These calculated values have been blurred a little, so none is exact

m-hafnium oxide, Sn–Mg defect pair (Sn_Hf–Mg_Hf) / approximate HSE06 / transition level below conduction band (-2/-4): 1.02 eV